These calculated values have been blurred a little, so none is exact.

Going by approximate r²SCAN, the Em (3D) for vanadium migration by the vacancy mechanism in TiN (Fm-3m, rock-salt, on Ti's site, paired with a vacancy of Ti) should be 3.4 eV.
Approximate HSE06 puts the pairing energy (> 0 is attractive) for neutral defects for the H-F pair (H(i)–F(i)) in Ge at 1.5 eV.
The approximate HSE06 pairing energy (> 0 is attractive) for neutral defects for Be on Ga's site next to a vacancy of Ga in wurtzite GaN (P63mc) (remark: Be_Ga–v_Ga(0) can rearrange into a lower defect; Be_Ga–v_Ga can rearrange into a lower defect) is 0.57 eV.
Question: For the Zn-Zn pair (ZnAl–ZnAl) in α-Al2O3 (R-3c), what is the double donor level (+1/+2) below Ec in approximate HSE06? Answer: about 8.10 eV.
Approximate r2SCAN+rVV10 with HSE06 band edges electron barrier from the substrate into the film for the Sr3SiO5(110)/hexagonal MoS2(0001) interface: about 3.71 eV.
Our approximate r²SCAN estimate of the metastable acceptor level (-1/0) above Ev for the F-B pair (F(i)–B(Si)) in 4H-SiC (remark: B_Si–F_i can rearrange into a lower defect) is 2.18 eV.
Note that the approximate r2SCAN+rVV10 with HSE06 band edges electron barrier from the substrate into the film for the Ca2Ga2O5(010)/CaNb2O6(010) interface is -0.77 eV.
Note that the approximate HSE06 migration energy along [0 0 1] for V(Sn)-mediated La(Sn) diffusion in rutile SnO2 (charge state -5) (remark: The guest and the vacancy have formal charges of one sign, so they may repel, and be kept together only by the definition) is 3.88 eV.
